{"compound": "non-crystalline (B2O3)0.593(Y2O3)0.102(SiO2)0.169(ZnO)0.136", "method": "ML-r2SCAN+rVV10", "remark": "a learned potential made the glass", "formation energy [eV/atom]": -2.69}